Surrogate-model predictions

Q: What does ML-predicted r2SCAN+rVV10 give for the SiO₂ (110) [I4̄2d]/rhombohedral CuGaO₂ (011̄2) interface?
A: The work of separation is 1.2 J/m².

Q: What does ML-predicted r2SCAN+rVV10 give for the tetragonal TiSb₂ (110)/hcp Lu (0001) interface?
A: The work of separation is 2.7 J/m².

Task: estimate the ML-predicted r2SCAN+rVV10 result for the hexagonal La (0001)/orthorhombic TaNi₃ (001) interface.
Answer: work of separation 3.5 J/m²

Task: estimate the ML-predicted r2SCAN+rVV10 result for the CsCl-type YbIn (111)/CsCl-type PrHg (111) interface.
Answer: work of separation 2.5 J/m²